Rough figures, taken from calculations and perturbed at random

| crystal | space group | case | method | remark | result |
|---|---|---|---|---|---|
| wurtzite AlN | P63mc | O on N's site next to interstitial N | approximate HSE | O_N–N_i(+3) is lower with its parts further apart; the host may rearrange around O_N–N_i(+3); O_N–N_i(+2) is lower with its parts further apart; the host may rearrange around O_N–N_i(+2) | (+3/+2) level's depth below the conduction band minimum 5.49 eV |
| diamond (C) | - | Al–As defect pair (AlC–AsC) | approximate HSE | - | (+2/+1) level's depth below the conduction band minimum 5.17 eV |
| monoclinic HfO2 | - | Nb–S defect pair (NbHf–SO) | approximate HSE | a level of Nb_Hf–S_O may be missing | (+5/+3) level's depth below the conduction band minimum 4.53 eV |
| zircon-type ZrSiO4 | - | Al–N defect pair (AlSi–NO) | approximate HSE | Al_Si–N_O(+4) has rearranged away from the named sites | (+4/+3) level's depth below the conduction band minimum 5.26 eV |
| 4H-SiC | - | vacancy–vacancy defect pair (VC–VSi) | approximate HSE | - | (-1/-2) level's depth below the conduction band minimum 0.69 eV |
| alpha-quartz SiO2 | P3221 | P on Si's site next to Sn on Si's site | approximate HSE | the host may rearrange around P_Si–Sn_Si(-1) | (0/-1) level's depth below the conduction band minimum 2.52 eV |
| corundum (Al2O3) | - | C–Mg defect pair (CAl–MgAl) | approximate HSE | C_Al–Mg_Al(-5) has rearranged away from the named sites; the host may rearrange around C_Al–Mg_Al(-5); some electrons of C_Al–Mg_Al(-5) may be the host's own; C_Al–Mg_Al(-5) may not be converged; C_Al–Mg_Al(-6) can rearrange into a lower defect; C_Al–Mg_Al(-6) has rearranged away from the named sites; the host may rearrange around C_Al–Mg_Al(-6); some electrons of C_Al–Mg_Al(-6) may be the host's own; C_Al–Mg_Al(-6) may not be converged | (-5/-6) level's depth below the conduction band minimum 0.69 eV |
| cubic Y2O3 | Ia-3 | Al on Y's site next to N on O's site | approximate HSE | - | (+4/+3) level's depth below the conduction band minimum 4.66 eV |
| h-BN | P63/mmc | Al on B's site next to B on N's site | approximate HSE | - | (0/-1) level's depth below the conduction band minimum 2.1 eV |
| 2H-WSe2 | - | O–vacancy defect pair (OSe–VSe) | approximate HSE | - | (0/-1) level's depth below the conduction band minimum 0.2 eV |
| HfZrO4 | Pc, No. 7 | W–Y defect pair (WHf–YZr), an ordered alloy | approximate HSE | - | (0/-1) level's depth below the conduction band minimum 1.85 eV |
| GaSb | - | vacancy–H defect pair (V_{Sb}–H_{i}) | approximate HSE | v_Sb–H_i(-1) can rearrange into a lower defect; v_Sb–H_i(-3) can rearrange into a lower defect; v_Sb–H_i can rearrange into a lower defect; at or just beyond a band edge in HSE06 | (-1/-3) level's depth below the conduction band minimum -0.17 eV |